Estimated by a model fitted to DFT

## InGaZnO4 [P2/m], As on Zn's site next to Li on Ga's site, an ordered alloy
ML-predicted HSE06 results
association energy (As_Zn^{+3} + Li_Ga^{-2} -> (As_Zn–Li_Ga)^{+1}, > 0 is attractive): 2.34 eV

## zinc-blende gallium monoarsenide, Cl-K pair (Cl_i–K_Ga)
estimated HSE06 results
association energy (K_Ga^{-2} + Cl_i^{+1} -> (K_Ga–Cl_i)^{-1}, > 0 is attractive): 1.14 eV

## diamond-cubic germanium [Fd-3m], Mn-P pair (Mn_i–P_Ge)
estimated HSE06 results
remark: shallow levels aren't counted
(+1/0) defect level above the top of the valence band: 0.61 eV

## low quartz (silicon(IV) oxide), Li-F pair (Li_i–F_i)
surrogate HSE06 results
association energy (F_i^{-1} + Li_i^{-1} -> (F_i–Li_i)^{-2}, > 0 is attractive): -0.19 eV

## β-gallia, Sn-Cu pair (Sn_Ga–Cu_Ga)
ML-predicted HSE06 results
association energy (Cu_Ga^{-1} + Sn_Ga^{+1} -> (Cu_Ga–Sn_Ga)^{0}, > 0 is attractive): 0.49 eV

## monoclinic zirconium oxide [P21/c], Be-Mn pair (Be_i–Mn_Zr)
ML-estimated HSE06 results
remark: shallow levels aren't counted
(-2/-3) defect level above the top of the valence band: 5.05 eV

## gallium mononitride (GaN) [P63mc], migration of the Re interstitial, wurtzite, singly positive
surrogate r2SCAN results
migration barrier: 1.49 eV

## In2O3 [Ia-3], As migration by the vacancy mechanism, bixbyite, on In's site, paired with a vacancy of In, charge -3
estimated r2SCAN results
migration barrier: 2.41 eV